Estimated by a model fitted to DFT

R-3c Ga2O3(01-12) on P-1 HfZrO4(001) [baddeleyite (001)] by ML-r2SCAN+rVV10 → W$_{sep}$ 2.54 J/m²
Pm$\bar{3}$m NbIr$_{3}$(110)/Fm$\bar{3}$m CoSi$_{2}$(110) stack by ML-r2SCAN+rVV10 → W$_{sep}$ 5.27 J/m²
I41md NbAs(001) on Pm-3m SrTl(100) by ML-r2SCAN+rVV10 → W$_{sep}$ 2 J/m²
I4/mcm CoSn$_{2}$(110)/P6$_{3}$/mmc WB$_{2}$(0001) stack by ML-r2SCAN+rVV10 → W$_{sep}$ 3.45 J/m²
P63/mmc La(0001) on Pa-3 MgSe2(100) by ML-r2SCAN+rVV10 (remark: this method failed a lab check: work of separation) → W$_{sep}$ 3.64 J/m²
P$\bar{3}$m1 MgBe$_{2}$N$_{2}$(10$\bar{1}$1)/Pm$\bar{3}$m CsCl(100) stack by ML-r2SCAN+rVV10 → W$_{sep}$ 0.37 J/m²
R3m NiS(02$\bar{2}$1)/Fm$\bar{3}$m LaTe(100) stack by ML-r2SCAN+rVV10 → W$_{sep}$ 1.85 J/m²
Fd$\bar{3}$m ZrW$_{2}$(110)/Ibam Ba$_{2}$ZnBi$_{2}$(011) stack by ML-r2SCAN+rVV10 (remark: this method failed a lab check: work of separation) → W$_{sep}$ 2.05 J/m²
I4/mcm W$_{5}$Si$_{3}$(110)/P6/mmm LaZn$_{5}$(11$\bar{2}$1) stack by ML-r2SCAN+rVV10 → W$_{sep}$ 3.11 J/m²
Pnma Co$_{2}$Si(100)/Pm$\bar{3}$m HfRu(100) stack by ML-r2SCAN+rVV10 → W$_{sep}$ 5.95 J/m²
Fd-3m ZnRh2O4(110) on R-3c AlF3(11-20) by ML-r2SCAN+rVV10 → W$_{sep}$ 0.79 J/m²
P6$_{3}$/mmc Tb(10$\bar{1}$0)/P4/mmm NbIr(110) stack by ML-r2SCAN+rVV10 → W$_{sep}$ 3.65 J/m²
P21/m MoTe2(001) on P63/mmc Ti2GaC(10-10) by ML-r2SCAN+rVV10 → W$_{sep}$ 0.85 J/m²
In(101) on Pt-ended PtCoO2(0001) (delafossite structure) by ML-r2SCAN+rVV10 (remark: this method has passed no lab check, and failed one on pairs that react) → W$_{sep}$ 4.08 J/m²
Pm$\bar{3}$m ThRh$_{3}$(110)/P$\bar{3}$m1 ZrTe$_{2}$(0001) stack by ML-r2SCAN+rVV10 → W$_{sep}$ 1.99 J/m²
Fm-3m Co2MnSi(111) on Fm-3m Li2Te(111) by ML-r2SCAN+rVV10 (remark: this method failed a lab check: work of separation) → W$_{sep}$ 1.25 J/m²
Pm$\bar{3}$n W(100)/Fm$\bar{3}$m Ca(100) stack by ML-r2SCAN+rVV10 → W$_{sep}$ 2.53 J/m²
P6$_{3}$/mmc Nd(0001)/P$\bar{3}$m1 BaMg$_{2}$P$_{2}$(0001) stack by ML-r2SCAN+rVV10 (remark: this method failed a lab check: work of separation) → W$_{sep}$ 1.37 J/m²
I4$_{1}$/amd Sn(100)/Cmcm HfGe$_{2}$(010) stack by ML-r2SCAN+rVV10 → W$_{sep}$ 1.67 J/m²
Fm$\bar{3}$m DyH$_{2}$(111)/F$\bar{4}$3m ZnS(111)A stack by ML-r2SCAN+rVV10 (remark: this method failed a lab check: work of separation) → W$_{sep}$ 1.27 J/m²
C2/m NbTe2(20-1) on P63/mmc Be(0001) by ML-r2SCAN+rVV10 → W$_{sep}$ 0.48 J/m²
Pm$\bar{3}$m Ba$_{3}$SnO(100)/Fm$\bar{3}$m Rh(100) stack by ML-r2SCAN+rVV10 → W$_{sep}$ 2.75 J/m²
I4/mcm W$_{5}$Si$_{3}$(110)/Pm$\bar{3}$m Ti$_{3}$InN(110) stack by ML-r2SCAN+rVV10 → W$_{sep}$ 4.31 J/m²
Pm$\bar{3}$m ZrRu(110)/Cmcm HfGe$_{2}$(001) stack by ML-r2SCAN+rVV10 → W$_{sep}$ 3.06 J/m²